Ba2SrSc2Ge2 (Immm)
functional: ML-r2SCAN
resistivity × MFP, worst axis: 144 ×10⁻¹⁶ Ω m²

Y4CuAg2 (R-3m, no. 166)
functional: ML-r2SCAN
resistivity × MFP, worst axis: 24 ×10⁻¹⁶ Ω m²

Ca3La6In3Sn9Ir2Pt6 (P4/mmm, no. 123)
functional: ML-r2SCAN
resistivity × MFP, worst axis: 61 ×10⁻¹⁶ Ω m²

Ag6Zn7 (R-3m, no. 166)
functional: ML-r2SCAN
resistivity × MFP, worst axis: 18 ×10⁻¹⁶ Ω m²

Gd5Y3Al5Br7 (P-3m1)
functional: ML-r²SCAN+rVV10
resistivity × MFP, worst axis: 276 ×10⁻¹⁶ Ω m²

Pt2Au13 (P-1, no. 2)
functional: ML-r2SCAN
resistivity × MFP, worst axis: 13 ×10⁻¹⁶ Ω m²

shandite-type Pd3Tl2S2
functional: ML-r2SCAN
resistivity × MFP, worst axis: 28 ×10⁻¹⁶ Ω m²

SrMgPt2Sb2 (P-3m1, no. 164)
functional: ML-r2SCAN
resistivity × MFP, worst axis: 37 ×10⁻¹⁶ Ω m²

Sr6MgIn2 (Immm, no. 71)
functional: ML-r2SCAN
resistivity × MFP, worst axis: 71 ×10⁻¹⁶ Ω m²

Mn2FeCu2NiS8 (Cm)
functional: ML-r2SCAN
resistivity × MFP, worst axis: 66 ×10⁻¹⁶ Ω m²

ZrFe4Ni8 (I4/mmm, no. 139)
functional: ML-r2SCAN
resistivity × MFP, worst axis: 15 ×10⁻¹⁶ Ω m²

V10Ga3Au2C5 (P4/mmm, no. 123)
functional: ML-r2SCAN
resistivity × MFP, worst axis: 60 ×10⁻¹⁶ Ω m²